Estimated by a model fitted to DFT

## SiC, As_int [-1], 3C
ML-r2SCAN results
migration barrier: 1.82 eV

## monoclinic ZrO2, C on O's site next to In on Zr's site
ML-HSE06 results
binding energy, neutral complex from neutral partners: 3.12 eV

## HfO2 (Pca21), first-neighbour pair formed by one Ta atom in place of a host Hf atom and In on the Hf sublattice
surrogate HSE06 results
binding energy with the Fermi level at mid-gap: 0.27 eV